Machine-learning estimates for possibly hypothetical materials (not calculations):

ML-r2SCANh predicts that LaCoTeO₆ (space group P312, no. 149) has an electronic permittivity of 4.1.

ML-DFT (r2SCAN) gives BaSrAl4O8 (space group Imm2) an electronic permittivity of 2.9.

ML-DFT (r2SCAN) gives LiAg7Al8O16 (space group P1) an electronic permittivity by r2SCAN of 3.8.

ML-DFT (r2SCAN) gives Na6Al3Fe3Te2O18 (space group P-1) an electronic permittivity by r2SCAN of 3.7.

ML-hybrid DFT (HSE06) gives KCo₄(PO₄)₃ (space group Pnnm, no. 58) an electronic permittivity of 2.9.

ML-DFT (r2SCAN) predicts that ordered Sn₀.₁₂₅Ge₀.₈₇₅Te (space group R3m, no. 160) has an electronic permittivity of 32.

ML-r2SCAN and r2SCAN+rVV10 gives NaF·2H₂O (space group P2₁/c, no. 14) an electronic permittivity of 1.9.

ML-PBEsol+U gives AlVCl4 (space group P31m) an electronic permittivity of 3.4.

ML-hybrid DFT (HSE06) predicts that Cs2PuO5 (space group P4/mmm) has an electronic permittivity of 3.2.

ML-hybrid DFT (HSE06) gives Bi₆TeO₁₂ (space group R3̄, no. 148) an electronic permittivity of 5.1.

ML-DFT (r2SCAN) predicts that MgCd₂BeTe₄ (space group I4̄2m, no. 121) has an electronic permittivity by r2SCAN of 6.7.

ML-DFT (r2SCAN) gives K₃VS₄ (space group Pnma, no. 62) an electronic permittivity by r2SCAN of 4.0.

ML-HSE06, on the structure from r2SCAN predicts that LiBSe₂ (space group I4̄2d, no. 122) has an electronic permittivity in HSE06 of 5.7.

ML-r2SCAN and r2SCAN+rVV10 gives LiCaAs (space group Pnma, no. 62) an electronic permittivity of 7.7.

ML-r2SCAN+rVV10 and PBEsol+U gives CrSiS₃ (space group R3̄, no. 148) an electronic permittivity of 8.

ML-hybrid DFT (HSE06) predicts that Mg14CdNiO16 (space group Pmmm) has an electronic permittivity of 3.2.

ML-DFT (r2SCAN) predicts that LaHfNbO₅ (space group P3, no. 143) has an electronic permittivity of 6.3.

ML-hybrid DFT (HSE06) gives YAs(TiO₄)₂ (space group I4̄m2, no. 119) an electronic permittivity of 4.1.

ML-DFT (r2SCAN) predicts that Rb₃CuAl₂ (space group P2₁/c, no. 14) has an electronic permittivity of 7.5.

ML-hybrid DFT (HSE06) gives Ac2SmTmBe4O10 (space group C2) an electronic permittivity of 3.7.

ML-hybrid DFT (HSE06) gives C₈H₂₀N₁₀Ni (space group P2₁/c, no. 14) an electronic permittivity of 2.6.

ML-hybrid DFT (HSE06) gives Li₂Sr₂(CO₃)₃ (space group I2₁3, no. 199) an electronic permittivity of 2.5.

ML-DFT (r2SCAN) predicts that TlPd₂S₃ (space group P3̄m1, no. 164) has an electronic permittivity by r2SCAN of 16.

ML-r2SCAN+U+rVV10 and HSE06 predicts that Cs₂FeI₄ (space group P2₁, no. 4) has an electronic permittivity of 3.2.

ML-DFT (r2SCAN) gives C₉H₁₂N₄O₄S (space group P1̄, no. 2) an electronic permittivity by r2SCAN of 2.9.

ML-r2SCAN+rVV10 and HSE06 predicts that Cs6Mn2SeS4 (space group I4mm) has an electronic permittivity of 3.7.

ML-hybrid DFT (HSE06) gives Sr₃Nb₅Cr₂F₃₀ (space group Pnma, no. 62) an electronic permittivity of 2.4.

ML-DFT (r2SCAN) gives RaCaCe₂O₆ (space group Amm2, no. 38) an electronic permittivity of 4.5.

ML-DFT (r2SCAN) predicts that ordered ScPtSb₀.₅As₀.₅ (space group P2₁, no. 4) has an electronic permittivity of 18.

ML-DFT (r2SCAN) gives Zn₂HfO₄ (space group Fd3̄m, no. 227) an electronic permittivity by r2SCAN of 4.1.

ML-DFT (r2SCAN) gives CsAu(SO4)2 (space group P-1) an electronic permittivity by r2SCAN of 3.0.

ML-hybrid DFT (HSE06) predicts that Cd2ZrSnO6 (space group R3) has an electronic permittivity of 4.3.